Estimates, from a fitted model

# ML-estimated index n; ML-estimated volume modulus [GPa]; ML-estimated Hill shear modulus [gigapascals]; ML-estimated Debye temperature [K]; ML-estimated relative permittivity
Al<sub>0.52</sub>Ga<sub>0.48</sub>N is 2.20 207 124 750 9.2
GaTaNd<sub>6</sub>O<sub>13</sub> is 2.07 141 62 400 20.3
Mg<sub>5</sub>BaS<sub>6</sub> is 2.19 59 35.4 390 12.1
NaKO is 1.67 40.5 19.9 370 10.3
CuLi<sub>3</sub>F<sub>5</sub> is 1.43 58 32.5 490 6.1
Mg<sub>2</sub>AsCl is 2.47 45.3 28.7 360 14.5
TiEuNaO<sub>4</sub> is 2.02 117 58 440 21.2
PbCd<sub>2</sub>I<sub>4</sub> is 2.48 16.2 8.3 110 15.3
strontium barium zirconium nitride (SrBaZr2N4) is 2.74 108 55 370 40.3
Tl<sub>6</sub>Sr<sub>6</sub>Te<sub>10</sub>Se<sub>5</sub> is 3.20 27.7 14.1 150 19.9
K<sub>3</sub>LiIr<sub>0.7</sub>Sn<sub>0.3</sub>O<sub>4</sub> is 1.90 44.6 19.6 290 9.8
KZnCl3 is 1.62 17.3 8.8 200 7.1
CdSrSiSe4 is 2.40 38.6 18.8 210 10.7
Fe<sub>3</sub>Ca<sub>5</sub>O<sub>12</sub>Br is 2.08 120 44.7 450 17.2
BiCsF<sub>4</sub> is 1.63 28.9 15.3 190 16.5
Mg<sub>6</sub>B<sub>7</sub>ClO<sub>16</sub> is 1.64 144 72 750 6.8
orthorhombic SrCS<sub>3</sub> (Pnma) is 2.08 33.4 14.9 270 9.7
CuK<sub>4</sub>Pb<sub>1.8</sub>Ge<sub>0.2</sub>Cl<sub>2</sub>O<sub>4</sub> is 1.82 28.1 13.1 210 9.0
Na3CoF6 (sodium hexafluorocobaltate(III)) (P2_1/c) is 1.41 46.6 23.7 400 6.0
Mg<sub>0.93</sub>Fe<sub>0.07</sub>O is 1.77 165 118 880 10.9
BaAl<sub>2</sub>Se<sub>4</sub> is 2.23 31.9 18.7 230 8.7
Cs<sub>2</sub>NiBr<sub>4</sub>K<sub>4</sub>O<sub>2</sub> is 1.64 17.1 7.5 150 6.2
MnAlKO<sub>4</sub> is 1.84 68 34.9 450 8.3
PbAl6Te10 is 2.88 24.4 13.8 180 13.5
NbTiAlO6 (P42/mnm) is 2.32 207 115 740 34.7
K3SiCBr3F6 is 1.48 13.5 6.2 170 5.2
K<sub>0.48</sub>Cs<sub>0.52</sub>Cl is 1.54 17.1 8.5 170 5.8
CuNa<sub>2</sub>O<sub>2</sub> is 1.90 64 32.1 410 8.8
CBr is 1.92 12.1 6.4 170 4.06
Mn<sub>2</sub>Cs<sub>2</sub>S<sub>3</sub>O<sub>12</sub> is 1.58 34.6 20.3 310 7.1
ClBr is 2.08 7.5 4.62 130 4.03
Li<sub>2</sub>SrC<sub>2</sub>Cl<sub>6</sub> is 1.63 20.7 8.8 230 6.0